{"formula": "SrY2PO2N3", "sg": "Fmm2", "xc": "ML-r2SCAN", "electronic permittivity": 5.1}
{"formula": "interface of Na0.5K0.5NbO3 with NaSb0.5Ta0.5O3, strained to NaSbO3 (001)", "xc": "an ML model of a dielectric-dependent hybrid + SOC", "remark": "this method failed a lab check", "hole barrier from the first layer into the second [eV]": 0.8}